# Values estimated by a neural network for possibly hypothetical materials

- CoAl(110) coating on NaF(110): ML-r²SCAN+rVV10 (remark: this method failed a lab check) interfacial work of separation 0.6 J m-2
- Rh(001) on Ti-ended Ti3SiC2(0001) (312 MAX structure): ML-r²SCAN+rVV10 (remark: this method failed a lab check) interfacial work of separation 6.3 J m-2
- AgMg(110) coating on Y2SiO5(001): ML-r²SCAN+rVV10 (remark: this method failed a lab check) interfacial work of separation 1.1 J m-2
- Pt(001) coating on AlPO4(10−12): ML-r²SCAN+rVV10 (remark: this method failed a lab check) interfacial work of separation 0.7 J m-2